Estimates for ideal, clean interfaces

At the estimated r2SCAN+rVV10 level, Fm-3m Pt(111)/Fd-3m HfMo2(100) shows a W_sep of 5.85 J/m^2.

At the estimated r2SCAN+rVV10 level, Pm-3m Sc3InN(100) on Cmcm ScGe(111) shows a W_sep of 2.37 J/m^2.

At the estimated r2SCAN+rVV10 level, Pm-3m MgAg(100)/Cmcm VB(111) shows a W_sep of 2.53 J/m^2.

According to estimated r2SCAN+rVV10, Pm-3n Mo3Ge(110)/P6/mmm YCu5(10-10) has a W_sep of 3.68 J/m^2.